Estimates, from a fitted model

ML-estimated Debye temperature [K]
LuOs4P12 488
K$_3$Ru$_{13}$ 283
Ir$_2$Pd$_{15}$S$_{15}$ 268
InBiS2O 221
Ga$_{0.36}$Se$_{1.25}$Ir$_{0.58}$Te$_{0.75}$ 204
DyAlSi (space group Pnma, #62) 410
YAs$_2$Mg$_3$ 372
ZnSb2Ge 259
Mo$_{0.75}$Se$_{0.25}$B$_2$ 679
Sr$_3$Yb$_4$Mo$_3$O$_{18}$ 385
Au$_{0.47}$Pt$_{0.53}$Te$_2$ 188
Sr$_2$Fe$_2$CoAs$_2$O$_2$ (space group I4/mmm, #139) 285
Er2Co12S7 373
As$_2$CeK 212
RbNiNbO$_4$ 342
ScPdRu2Sb2 283
GeCo$_6$Au$_5$ 258
Ti$_5$Ni$_{0.3}$Sb$_{2.7}$ 327
Li$_{0.49}$Na$_{0.51}$NiO$_2$ 485
YSnB 382
Mn$_{1.505}$Ni$_{0.645}$Ir$_5$B$_2$ 303
Te2Co2SiSc2O11 406
HfSiRh 341
TiCoAs 482